Surrogate-model predictions

When Fm-3m Pb(100) on P6/mmm YSi2(10-11) is calculated with estimated r2SCAN+rVV10, the work of separation is 0.96 J/m².
We ran estimated r2SCAN+rVV10 on a film of NbGa<sub>3</sub>(001) on Zr<sub>3</sub>Ge(100) and found that its work of separation is 3.28 J/m².
When a film of niobium disilicide (0001) on MgAg(110) is calculated with estimated r2SCAN+rVV10, the work of separation is 2.29 J/m².
When P4/nmm PrOCl(001) on Im-3 IrAs3(100) is calculated with estimated r2SCAN+rVV10, the work of separation is 0.42 J/m².
When Pm-3m ZrIr3(111) on Fm-3m LaBi(100) is calculated with estimated r2SCAN+rVV10, the work of separation is 2.42 J/m².
We ran estimated r2SCAN+rVV10 on a film of rhodium(111) on beryllium sulfide (110) (remark: this method failed a lab check: work of separation) and found that its work of separation is 1.61 J/m².
When a film of cubic germanium telluride (111) on Y<sub>6</sub>WO<sub>12</sub>(10-11) is calculated with estimated r2SCAN+rVV10, the work of separation is 1.17 J/m².
We ran estimated r2SCAN+rVV10 on a film of Nb<sub>4</sub>N<sub>5</sub>(100) on HoHg(110) and found that its work of separation is 2.68 J/m².
We ran estimated r2SCAN+rVV10 on P-3m1 Ta2C(10-10) on Pna21 BeSiN2(010) (remark: this method failed a lab check: work of separation) and found that its work of separation is 3.38 J/m².
When a film of copper(111) on Pt<sub>3</sub>Ge(101) is calculated with estimated r2SCAN+rVV10, the work of separation is 3.23 J/m².
We ran estimated r2SCAN+rVV10 on a film of V<sub>6</sub>Si<sub>5</sub>(011) on tantalum monoboride (010) and found that its work of separation is 4.75 J/m².
We ran estimated r2SCAN+rVV10 on a film of Mg<sub>4</sub>Nb<sub>2</sub>O<sub>9</sub>(0001) on indium monosulfide (010) and found that its work of separation is 0.47 J/m².
We ran estimated r2SCAN+rVV10 on a film of palladium(100) on Nb<sub>2</sub>AlC(0001) and found that its work of separation is 5.74 J/m².
When a film of samarium(0001) on Ti<sub>2</sub>InN(0001) is calculated with estimated r2SCAN+rVV10, the work of separation is 3.18 J/m².
When a film of Ba<sub>2</sub>ZrO<sub>4</sub>(001) on titanium cobalt antimonide (110) is calculated with estimated r2SCAN+rVV10, the work of separation is 0.84 J/m².
When a film of titanium disilicide (001) [Fddd] on titanium ditelluride (0001) is calculated with estimated r2SCAN+rVV10, the work of separation is 0.95 J/m².